Q: What does ML-r2SCAN give for intermetallic Hf2RuAl3 in R-3m?
A: The percentage of solar radiation absorbed by an opaque slab is 40.4 %.

Task: estimate the ML-r2SCAN result for Ca4CuSn2P3 in P2/m.
Answer: lowest Drude plasma frequency 0.87 eV